Surrogate-model predictions

When the P-6m2 TaN(10-10)/Pm-3m RbAu(100) interface is calculated with estimated r²SCAN+rVV10 (remark: this method failed a lab check: work of separation), the work of separation is 0.65 J/m².
We ran estimated r²SCAN+rVV10 on Fm-3m Au(100) on F-43m NbFeSb(110) (remark: this method failed a lab check: work of separation) and found that its work of separation is 2.65 J/m².
We ran estimated r²SCAN+rVV10 on Cmcm CrB(010) on P63/mmc LaSeF(10-10) (remark: this method failed a lab check: work of separation) and found that its work of separation is 0.74 J/m².
When Pm-3m TiRu(111) on Fm-3m CoSi2(111) is calculated with estimated r²SCAN+rVV10, the work of separation is 4.19 J/m².
We ran estimated r²SCAN+rVV10 on the Fm-3m YSe(100)/Pa-3 MgSe2(100) interface (remark: this method failed a lab check: work of separation) and found that its work of separation is 1.46 J/m².
When the P6_3/mmc Be(0001)/P4_2/mnm V8N(110) interface is calculated with estimated r²SCAN+rVV10, the work of separation is 3.72 J/m².
When the Pm-3m Ti3AlC(111)/P-3m1 PtSe2(0001) interface is calculated with estimated r²SCAN+rVV10, the work of separation is 2.12 J/m².
When the Pnma SrH2(100)/I-43d Bi4Ge3O12(100) interface is calculated with estimated r²SCAN+rVV10, the work of separation is 1.03 J/m².